Estimated by a model fitted to DFT

When P6/mmm NbAu2(10-10) on P42/mnm GeO2(100) is calculated with ML-estimated r2SCAN+rVV10 (remark: this method failed a lab check: work of separation), the interfacial work of separation is 2.5 J m-2.
When monoclinic Cu2GeS3 (010) on a monoclinic ZrSe3 (001) substrate is calculated with ML-estimated r2SCAN+rVV10, the interfacial work of separation is 0.4 J m-2.